Provenance: each value below was estimated by a machine-learned model emulating the named method, and none was calculated or measured. Some random noise has been added.

We consider the Co-N pair (Co_Ge–N_i) in zinc-blende Si0.5Ge0.5 (ordered arrangement of the alloy atoms), for which the ML-estimated HSE06 association energy for neutral defects (energy released on pairing) is 1.1 eV.
Density functional theory with ML-estimated r²SCAN puts the dopant segregation energy for the carbon-on-Si substitution in the interfacial region of Er2Pt/Si(001) (remark: an idealized interface) at -1.32 eV.
For the segregation energy (minimum dopant energy over interface sites minus its energy within the semiconductor) of one silver atom in an interstitial position at the plane of contact between La (fcc) and Si(111) (remark: an idealized interface), ML-estimated r²SCAN yields -2.9 eV.
In this work, the binding energy (positive if they attract) (between neutral defects) for the Li_i–Y_Sr complex in antiferrodistortive STO at the ML-estimated HSE06 level is 0.7 eV.
For As_Ge-Fe_Ge in zinc-blende SiGe (alloy with ordered site occupancy), the binding energy E_b (neutral pair from neutral constituents, positive means attraction) at the ML-estimated HSE06 level of theory is 1.4 eV.
For a single nitrogen atom replacing Si located at the Si(110)/HfGe2 (C49) boundary (remark: an idealized interface), the interfacial dopant segregation energy expected from ML-estimated r²SCAN is about -2.8 eV.
ML-estimated r²SCAN | the Sn(100)/NbO(110) boundary decorated with chromium at 6.0 atoms per nm² (remark: not checked against measurements) | relaxed work of separation | about 2.5 J/m2
Modelling a N interstitial adjacent to a Na interstitial in zinc-blende SiGe (F-43m, no. 216, ordered alloy) with ML-estimated HSE06, one finds that the binding energy of the complex for neutral defects (> 0 is attractive) is about 1.1 eV.
For the bulk-to-interface segregation energy of tellurium occupying one Ge site at the buried interface of Pd5B2 (relaxed from COD 1525620)-covered Ge(001) (remark: an idealized interface), ML-estimated r²SCAN yields -2.66 eV.
Result for platinum at a substitutional site paired with vanadium in an interstitial position in silicon-I, ML-estimated HSE06 level, binding energy (positive if they attract) (between neutral defects): 1.6 eV.
What does ML-estimated r²SCAN give for the relaxed work of separation of the Ru(0001)/Sr-terminated SrSnO3(010) junction incorporating manganese at a coverage of 0.13 ML (remark: not checked against measurements)? about 1.3 J/m2.
This section concerns the dopant-decorated vacancy Ge3ZnV in Si, whose full dissociation energy (cost of separating the cluster into a vacancy and individual dopants, all neutral) in ML-estimated HSE06 is 3.4 eV.
With ML-estimated r²SCAN, the interface segregation energy (referenced to the dopant inside the semiconductor, negative if the best interface site attracts it) for beryllium on the Ge sublattice at the plane of contact between ZrRh3 and Ge(110) (remark: an idealized interface) is -1.3 eV.
The E<sub>b</sub> for neutral pair from neutral constituents (isolated defects minus complex) for a Pd<sub>i</sub>-Ru<sub>i</sub> pair in ZnTe (#216), according to ML-estimated HSE06, is 1.1 eV.
Based on ML-estimated r²SCAN+rVV10, the relaxed interfacial work of separation for Co(0001) bonded to TiC(110) with an amount of sulfur equivalent to 2/3 ML in between (remark: this method has passed no lab check, and failed one on pairs that react) is estimated at about 1.8 J/m2.
For the segregation energy per atom (most stable interface position minus a position inside the semiconductor) of sodium at an interstitial site at the buried interface of ZrGe2 (C49)-covered Si(001) (remark: an idealized interface), ML-estimated r²SCAN yields -1.39 eV.
